Machine-learning estimates, not calculations

estimated HSE06 run on monoclinic HfO2 (P21/c), La_Hf substitution paired with a Li_Hf substitution (remark: shallow levels aren't counted) finished: (0/-1) level measured from the valence band maximum = 1.09 eV